ML estimates for possibly hypothetical materials (not simulated directly).

ML-HSE06 with spin–orbit coupling predicts that the In0.1875Ga0.8125As0.625Sb0.375/InxGa1−xP (x = 0.3125) heterojunction, (001) orientation, at the in-plane lattice constant of InP (remark: this method failed a lab check) has a band offset VBM(first layer) − VBM(second layer) of 0.51 eV.
ML-HSE06 with spin–orbit coupling gives the MgS1−xSex (x = 0.5625)/Ge heterojunction, (001) orientation, at the in-plane lattice constant of GaAs (remark: this method failed a lab check) a band offset VBM(first layer) − VBM(second layer) of -2.31 eV.
ML-HSE06 with spin–orbit coupling gives the InxGa1−xAs (x = 0.4375)/Al0.5625Ga0.4375As0.625Sb0.375 heterojunction, (001) orientation, at the in-plane lattice constant of In0.375Ga0.625As (remark: this method failed a lab check) a band offset VBM(first layer) − VBM(second layer) of -0.09 eV.
ML-HSE06 with spin–orbit coupling predicts that the In0.3125Ga0.6875P0.5625Sb0.4375/GaAs1−xSbx (x = 0.25) heterojunction, (110) orientation, at the in-plane lattice constant of InAs (remark: this method failed a lab check) has a band offset VBM(first layer) − VBM(second layer) of -0.09 eV.
ML-HSE06 with spin–orbit coupling gives the AlSb/In0.5Al0.5As0.875Sb0.125 heterojunction, (110) orientation, at the in-plane lattice constant of InP (remark: this method failed a lab check) a band offset VBM(first layer) − VBM(second layer) of 0.58 eV.
ML-HSE06 with spin–orbit coupling gives the InxGa1−xAs (x = 0.875)/InxAl1−xAs (x = 0.4375) heterojunction, (001) orientation, at the in-plane lattice constant of In0.375Al0.625As (remark: this method failed a lab check) a band offset VBM(first layer) − VBM(second layer) of 0.45 eV.
ML-HSE06 with spin–orbit coupling gives the In0.25Ga0.75As0.4375P0.5625/Al0.5625Ga0.4375As0.8125P0.1875 heterojunction, (001) orientation, at the in-plane lattice constant of GaAs (remark: this method failed a lab check) a band offset VBM(first layer) − VBM(second layer) of 0.16 eV.
ML-HSE06 with spin–orbit coupling gives the ZnxCd1−xSe (x = 0.4375)/Cd0.125Mg0.875S0.625Se0.375 heterojunction, (001) orientation, at the in-plane lattice constant of InP (remark: this method failed a lab check) a band offset VBM(first layer) − VBM(second layer) of 0.93 eV.
ML-HSE06 with spin–orbit coupling gives the Si0.625Ge0.3125Sn0.0625/Si1−xGex (x = 0.53125) heterojunction, (001) orientation, at the in-plane lattice constant of Si0.59Ge0.41 (remark: this method failed a lab check) a band offset VBM(first layer) − VBM(second layer) of 0.00 eV.
ML-HSE06 with spin–orbit coupling gives CdS/ZnS0.625Se0.25Te0.125 on GaSb(001) (remark: this method failed a lab check) a band offset VBM(first layer) − VBM(second layer) of -0.79 eV.
ML-HSE06 with spin–orbit coupling predicts that the AlAs1−xSbx (x = 0.1875)/AlxGa1−xSb (x = 0.4375) heterojunction, (001) orientation, at the in-plane lattice constant of GaSb (remark: this method failed a lab check) has a band offset VBM(first layer) − VBM(second layer) of -0.50 eV.
ML-HSE06 with spin–orbit coupling predicts that the GaAs1−xPx (x = 0.0625)/In0.4375Al0.375Ga0.1875As0.75Sb0.25 heterojunction, (001) orientation, at the in-plane lattice constant of In0.25Ga0.75As (remark: this method failed a lab check) has a band offset VBM(first layer) − VBM(second layer) of -0.19 eV.
ML-HSE06 with spin–orbit coupling gives Ge0.875Sn0.125/Zn0.125Cd0.875S on Si0.75Ge0.25(001) (remark: this method failed a lab check) a band offset VBM(first layer) − VBM(second layer) of 2.13 eV.
ML-HSE06 with spin–orbit coupling predicts that the ZnTe/ZnxCd1−xTe (x = 0.5625) heterojunction, (001) orientation, at the in-plane lattice constant of GaSb (remark: this method failed a lab check) has a band offset VBM(first layer) − VBM(second layer) of -0.06 eV.
ML-HSE06 with spin–orbit coupling gives Al0.5Ga0.5As/In0.125Al0.875As0.9375Sb0.0625 on In0.125Ga0.875As(001) (remark: this method failed a lab check) a band offset VBM(first layer) − VBM(second layer) of 0.07 eV.
ML-HSE06 with spin–orbit coupling gives the Ge1−xSnx (x = 0.125)/GaAs1−xPx (x = 0.5) heterojunction, (001) orientation, at the in-plane lattice constant of Ge (remark: this method failed a lab check) a band offset VBM(first layer) − VBM(second layer) of 0.92 eV.